Estimates, from a fitted model

Columns: ML-estimated band gap [eV]; ML-estimated bulk modulus K [gigapascals]; ML-estimated tensile modulus [gigapascals]; ML-estimated fusion temperature [K]; ML-estimated average atomic volume [Å³]
BiPO3 is 3.28, 46, 62, 925, 15.1
Li0.4Ag0.6AsSe2 is 1.38, 30, 35.1, 698, 23
P-3m1 V2HfBaO8 is 3.06, 55, 82, 1847, 16.0
Na0.95K0.05Zr2As3O12 is 4.94, 69, 94, 1595, 15.5
BaFe2S1.66Se1.34 is 0.26, 39, 48.1, 1392, 23
Ba3V2S4O16 is 2.58, 48, 62, 1226, 14.2
BaGa2Al0.08B1.92O7 is 4.96, 79, 97, 1495, 12.3
F-43m InN0.9Sb0.1 is 0.59, 120, 123, 1399, 16.7